Learned estimates of DFT results for known or invented materials (not simulated directly)

With ML-DFT (r2SCAN), we obtain for cubic Ti3AlB in Pm-3m an elastic anisotropy index Aᵁ of 0.148.
With ML-DFT (r2SCAN), we obtain for IrAgAs4 in P2/m an elastic anisotropy index Aᵁ of 1.28.